Machine-learning estimates, not calculations

compound	space group	case	functional	remark	result
monoclinic ZrO2	-	first-neighbour pair formed by a single Li interstitial and In at a site normally held by Zr	surrogate HSE06	-	binding energy of the pair in charge state +1 0.26 eV
romarchite (SnO)	-	substitutional Al on the Sn site next to the Y-on-Sn substitution	ML-estimated HSE06	shallow levels aren't counted	transition level above valence band (+1/0) 0.08 eV
SiGe, ordered as zinc blende (the real alloy is random)	-	1NN complex of one S atom in place of a host Si atom with the B-on-Si substitution	ML-HSE06	shallow levels aren't counted	thermodynamic charge transition level (+1/0) from the valence band 0.68 eV
α-Al2O3	-	one Sc atom in place of a host Al atom paired with the N_O substitutional defect at nearest-neighbour distance	estimated HSE06	shallow levels aren't counted	+3/+1 level, VBM-referenced 1.04 eV
NiSi	Pnma	Mo_Si–V_Si pair, orthorhombic	ML-r2SCAN	-	migration barrier 1.79 eV
monoclinic HfO2	-	substitutional N on the O site paired with N at an interstitial site at nearest-neighbour distance	ML-estimated HSE06	shallow levels aren't counted	transition level above valence band (-2/-4) 4 eV
wurtzite GaN	-	1NN complex of interstitial N with an extra Cl atom between lattice sites	estimated HSE06	shallow levels aren't counted	transition level above valence band (+1/0) 1.92 eV
zircon (ZrSiO4)	-	one Sr atom in place of a host Zr atom directly beside an interstitial Ni atom	surrogate HSE06	-	binding energy (positive if they attract) (Sr_Zr(-1) + Ni_i(+2) → Sr_Zr–Ni_i(+1)) 2.39 eV
w-AlN	-	nearest-neighbour pair of Mn substituting for Al and one K atom in an interstitial position	ML-HSE06	-	fixed-charge binding energy for Mn_Al(0) + K_i(+1) → Mn_Al–K_i(+1) 0.37 eV
4H-SiC	P63mc	Mg at a site normally held by Si as a nearest neighbour of As occupying one Si site	ML-HSE06	-	binding energy for As_Si(+1) + Mg_Si(0) → As_Si–Mg_Si(+1) 0.17 eV
GeO2	-	Mn on interstitial sites in the +2 charge state, rutile	estimated r2SCAN	-	activation energy for migration 0.59 eV
CaF2	Fm-3m	vacant F site in the first coordination shell of Cl substituting for F	ML-HSE06	-	binding energy with pair and constituents neutral 0.43 eV